Values estimated by a neural network for real and hypothetical materials (not simulated directly).

Calculations on a-Si0.5Ti0.25Zr0.19Al0.06O1.97 with ML-r2SCAN+rVV10 (remark: a learned potential made the glass) yield a Young's modulus of 80 GPa.
With an ML model of a learned potential, we obtain for a-Sc0.58Si0.42O1.71 a density of 3.1 g/cm³.